## NiAsO4 [Pnma]
ML-r2SCAN+U results
elastic stiffness C66: 52 GPa

## monoclinic ZnPbAgCl5 [C2/c]
ML-r2SCAN+rVV10 results
m_dh*: 3.9 m_e

## monoclinic Os15YAs32 [C2/m]
ML-r2SCAN results
net magnetization: 0.01 T

## monoclinic Ir11AuY [C2/m]
ML-r2SCAN results
absorption cross section per particle volume (C_abs/V) for a small sphere immersed in water, 700 to 1350 nm: 2.4 μm²/μm³

## tetragonal Co2Cr2ZnTi2Ge [P4/nmm]
ML-r2SCAN results
K: 141 GPa

## monoclinic YKSiS4 [P21]
ML-r2SCAN results
F_vib(1000 K): -343 meV per atom

## hexagonal Al3RhZr3Ge2 [P-62m]
ML-r2SCAN results
wavelength at the reflectance minimum: 462 nm

## monoclinic Ga2Sr2BaS6 [Cc]
ML-r2SCAN+rVV10 results
estimated change in the smallest direct energy gap per unit volumetric strain: -0.1 eV